Estimated by a model fitted to DFT

compound & theory & remark & work of separation W_sep [J/m^2] \\
\hline
ferroelectric orthorhombic ZrO₂ (100)/anti-Ruddlesden-Popper Ca₄P₂O (001) junction & ML-predicted r²SCAN+rVV10 & - & 1 \\
tetragonal Co₂B (110)/hexagonal Zr₅Al₃C (0001) junction & ML-predicted r²SCAN+rVV10 & - & 4.58 \\
α2-Ti₃Al (101̄0)/tetragonal NbPd₃ (112) junction & ML-predicted r²SCAN+rVV10 & - & 4.35 \\
Os(0001) on B-ended AlB2(0001) (aluminium diboride structure) & ML-predicted r²SCAN+rVV10 & this method has passed no lab check, and failed one on pairs that react & 3.97 \\